Machine-learning estimates, not calculations

## Sr (001)/ZrN (001)
ML-r2SCAN+rVV10 results
remark: this method has passed no lab check, and failed one on pairs that react
separation work: 0.93 J m⁻²

## Fm-3m Al(100) on P42/mnm MoO2(001)
ML-r2SCAN+rVV10 results
ideal work of separation (W_sep): 1.94 J m⁻²

## Fm-3m Th (111)/Pnma Fe3C (110)
ML-r2SCAN+rVV10 results
ideal work of separation (W_sep): 3.44 J m⁻²

## P63/mmc Lu(10-10) on P63/mmc Zr2InN(0001)
ML-r2SCAN+rVV10 results
ideal work of separation (W_sep): 3.02 J m⁻²

## P63/mmc ZrNi3 (10-10)/P63/mmc Er (10-11)
ML-r2SCAN+rVV10 results
ideal work of separation (W_sep): 3.82 J m⁻²

## P63/mmc MnSb (10-10)/Pm-3m LiTl (110)
ML-r2SCAN+rVV10 results
ideal work of separation (W_sep): 1.13 J m⁻²

## Cmcm TaB (111)/P42/mnm RuO2 (110)
ML-r2SCAN+rVV10 results
ideal work of separation (W_sep): 3.68 J m⁻²

## Pbcn Rh2S3 (100)/C2/m Ga2O3 (100)
ML-r2SCAN+rVV10 results
ideal work of separation (W_sep): 0.53 J m⁻²

## Pnma Ca2GeO4 (100)/F-43m AlP (110)
ML-r2SCAN+rVV10 results
ideal work of separation (W_sep): 1.48 J m⁻²

## Pm-3m HoHg(110) on Fd-3m YPt2(110)
ML-r2SCAN+rVV10 results
ideal work of separation (W_sep): 3.15 J m⁻²

## P3121 GaPO4 (0001)/P-3m1 ZrS2 (0001)
ML-r2SCAN+rVV10 results
ideal work of separation (W_sep): 0.14 J m⁻²

## I-42m Cu2CdGeTe4(103) on P63/mmc MoS2(0001)
ML-r2SCAN+rVV10 results
ideal work of separation (W_sep): 0.23 J m⁻²

## P63/mmc Zr3Al3C5 (0001)/P63mc ZnO (0001)B
ML-r2SCAN+rVV10 results
remark: this method failed a lab check: work of separation
ideal work of separation (W_sep): 4.29 J m⁻²

## R-3c AlF3 (10-14)/Pn-3m SiC2N4 (110)
ML-r2SCAN+rVV10 results
ideal work of separation (W_sep): 0.82 J m⁻²

## P42/mnm NiF2 (110)/P21/m ZrS3 (001)
ML-r2SCAN+rVV10 results
ideal work of separation (W_sep): 0.24 J m⁻²

## P-62m Pt2Ge (10-10)/Ibam Ba2ZnAs2 (010)
ML-r2SCAN+rVV10 results
remark: this method failed a lab check: work of separation
ideal work of separation (W_sep): 1.86 J m⁻²

## Pm-3m LaPb3 (111)/I41/amd Sn (101)
ML-r2SCAN+rVV10 results
ideal work of separation (W_sep): 1.1 J m⁻²

## V(110) on Si-ended Ti3SiC2(0001) (312 MAX structure)
ML-r2SCAN+rVV10 results
remark: this method has passed no lab check, and failed one on pairs that react
separation work: 4.97 J m⁻²

## I4/mcm CoSn2(101) on Cmcm MgTi2O5(110)
ML-r2SCAN+rVV10 results
remark: this method failed a lab check: work of separation
ideal work of separation (W_sep): 0.44 J m⁻²

## Cmcm DyCl3 (010)/I-42d AgInSe2 (110)
ML-r2SCAN+rVV10 results
ideal work of separation (W_sep): 0.2 J m⁻²

## Fm-3m Pt(110) on P63/mmc Mg(10-10)
ML-r2SCAN+rVV10 results
ideal work of separation (W_sep): 4.38 J m⁻²

## Pm-3m TiTc (110)/Pm-3m Sc3InN (110)
ML-r2SCAN+rVV10 results
ideal work of separation (W_sep): 2.53 J m⁻²

## Fm-3m ZrO2(111) on Pmn21 Cu2ZnSiS4(010)
ML-r2SCAN+rVV10 results
ideal work of separation (W_sep): 0.73 J m⁻²

## P-6m2 LiPd (10-10)/P42/mnm MgF2 (100)
ML-r2SCAN+rVV10 results
remark: this method failed a lab check: work of separation
ideal work of separation (W_sep): 0.55 J m⁻²

## Pm-3m SmRh (110)/Pm-3m TmAu (110)
ML-r2SCAN+rVV10 results
ideal work of separation (W_sep): 2.81 J m⁻²

## P6/mmm HfB2 (11-20)/Pnma PtSi (101)
ML-r2SCAN+rVV10 results
ideal work of separation (W_sep): 3.83 J m⁻²

## Fm-3m Cu (110)/P63/mmc Zr (0001)
ML-r2SCAN+rVV10 results
ideal work of separation (W_sep): 3.59 J m⁻²

## P63/mmc Hf (10-10)/I-42d AgAlSe2 (110)
ML-r2SCAN+rVV10 results
remark: this method failed a lab check: work of separation
ideal work of separation (W_sep): 2.36 J m⁻²

## Pm-3m ErMg (100)/Fm-3m Rh (111)
ML-r2SCAN+rVV10 results
ideal work of separation (W_sep): 4.4 J m⁻²

## Pmmn CuTe(001) on Fm-3m ZrC(100)
ML-r2SCAN+rVV10 results
ideal work of separation (W_sep): 0.54 J m⁻²

## Pm-3m Ti3AlC (100)/I4/mcm Co2B (110)
ML-r2SCAN+rVV10 results
ideal work of separation (W_sep): 4.51 J m⁻²

## Fm-3m Na2S(110) on Fd-3m Si(110)
ML-r2SCAN+rVV10 results
ideal work of separation (W_sep): 0.96 J m⁻²